Rough figures, taken from calculations and perturbed at random

We ran approximate HSE06 on N on O's site next to N on O's site in hexagonal La2O3 (remark: a level of N_O–N_O may be missing) and found that its transition level below conduction band (+2/-2) is 2.17 eV. When N hopping via vacancies in MoS2 [P63/mmc] (bulk 2H, on S's site, paired with a vacancy of S, charge +1) is calculated with approximate r2SCAN (remark: In r2SCAN, at the highest saddle, a mostly empty level lies below the host's valence edge, so the defect may not quite hold this charge there), the kinetic barrier to long-range diffusion (within the (0 0 1) plane) is 3.68 eV. When a nearest-neighbor pair of a H interstitial and Mg replacing an Al atom in α-Al2O3 is calculated with approximate HSE06, the binding energy for all-neutral constituents is 6.05 eV. We ran approximate HSE06 on the Ga vacancy next to S occupying one O site in β-Ga2O3 (remark: S_O–v_Ga can rearrange into a lower defect) and found that its location of ε(-1/-3) above the valence band edge is 3.06 eV. When Al(i) in the +1 charge state in SnO (tetragonal) is calculated with approximate r2SCAN (remark: r2SCAN's barrier changed by +0.39 eV from the smaller supercell to the larger, so it may not be converged in the cell's size), the energy barrier for diffusion (excluding formation) (within the (0 0 1) plane) is 1.98 eV. We ran approximate HSE06 on S occupying one O site as a nearest neighbour of one Ta atom in place of a host Hf atom in monoclinic HfO2 [P21/c] (remark: a level of S_O–Ta_Hf may be missing) and found that its transition level above valence band (0/-1) is 5.15 eV. When vacancy-mediated carbon diffusion in Si [Fd-3m] (diamond-cubic, on Si's site, paired with a vacancy of Si, charge -1, unpaired electrons: 1) is calculated with approximate r2SCAN, the long-range migration barrier (in all three dimensions) is 2.46 eV. We ran approximate HSE06 on a nearest-neighbor pair of the N vacancy and a Ge_Al substitution in wurtzite AlN (remark: Ge_Al–v_N(-4) may not be converged; a lower state of Ge_Al–v_N(-3) may be missing) and found that its -3/-4 level relative to the VBM is 5.21 eV. We ran approximate HSE06 on a complex of a C_B substitution and a Mg atom occupying a B site in BN [F-43m] and found that its binding energy for C_B(+1) + Mg_B(0) → C_B–Mg_B(+1) is 0.06 eV. We ran approximate HSE06 on the Cl_C-Sc_Si complex in 4H-SiC and found that its transition level above valence band (+1/0) is 2.11 eV. We ran approximate HSE06 on the nearest-neighbour pair of one O atom in an interstitial position and an interstitial O atom in α-quartz SiO2 (remark: O_i–O_i(-3) is lower with its parts further apart; O_i–O_i(-3) may not be converged) and found that its thermodynamic charge transition level (-2/-3) from the valence band is 7.46 eV. We ran approximate HSE06 on the nearest-neighbour configuration of N at a site normally held by O and a vacant O site in bixbyite Sc2O3 and found that its binding energy (positive if they attract) (N_O(+2) + v_O(+2) → N_O–v_O(+4)) is -0.35 eV. We ran approximate HSE06 on a single Si vacancy adjacent to P substituting for Si in β-Si3N4 (remark: P_Si–v_Si(-5) may not be converged; P_Si–v_Si can rearrange into a lower defect) and found that its charge transition level (-3/-5) below the conduction band minimum is 0.55 eV. We ran approximate HSE06 on Cl on Se's site next to a vacancy of W in bulk 2H-WSe2 (remark: Cl_Se–v_W(-3) may not be converged; at or just beyond a band edge in HSE06) and found that its -2/-3 charge-state transition energy above the VBM is 1.56 eV. We ran approximate HSE06 on substitutional silver on the zinc sublattice next to a vacancy on the sulfur site in zinc-blende ZnS and found that its binding energy for Ag_Zn(-1) + v_S(0) → Ag_Zn–v_S(-1) is 1.97 eV. When the first-neighbour pair formed by Ca substituting for Y and Al occupying one Y site in bixbyite Y2O3 is calculated with approximate HSE06, the binding energy (positive if they attract) (Al_Y(+1) + Ca_Y(-1) → Al_Y–Ca_Y(0)) is 0.37 eV.